Machine-learning estimates, not calculations

F-43m CdS(110) on Pna21 ZnCl2(010)
functional: ML-r2SCAN+rVV10
work of separation: 0.6 J/m²

Ibam Ti6Ge5(011) on P63mc PbI2(0001) [4H polytype]
functional: ML-r2SCAN+rVV10
remark: this method failed a lab check: work of separation
work of separation: 1 J/m²

interface between Zr(0001) and Ti-terminated Ti3AlC2(0001) (312 MAX type)
functional: ML-r2SCAN+rVV10
remark: this method has passed no lab check, and failed one on pairs that react
work of separation: 3.9 J/m²

P63/mmc BaNiO3(10-10) on P42/mnm NiF2(101)
functional: ML-r2SCAN+rVV10
work of separation: 0.7 J/m²

R-3m Sb(0001) on Pm-3m SrTiO3(110)
functional: ML-r2SCAN+rVV10
remark: this method failed a lab check: work of separation
work of separation: 0.4 J/m²

I4/mcm RbN3(001) on Fm-3m LiF(100)
functional: ML-r2SCAN+rVV10
work of separation: 0.2 J/m²

Fm-3m Ni(111) on Fm-3m Ag(110)
functional: ML-r2SCAN+rVV10
work of separation: 2.5 J/m²

Pm-3m TbMg(100) on C2/m NbTe2(20-1)
functional: ML-r2SCAN+rVV10
work of separation: 2.2 J/m²

P21/c Ca3WO6(001) on Fm-3m Li2S(110)
functional: ML-r2SCAN+rVV10
work of separation: 1.2 J/m²

Fm-3m Al(110) on P-3m1 Ag2F(01-11)
functional: ML-r2SCAN+rVV10
work of separation: 2.2 J/m²

Pnma SrZnO2(001) on R-3m YOF(0001)
functional: ML-r2SCAN+rVV10
work of separation: 1.5 J/m²

P4/mmm PdHg(110) on I4/m Ti5Se4(110)
functional: ML-r2SCAN+rVV10
work of separation: 1.1 J/m²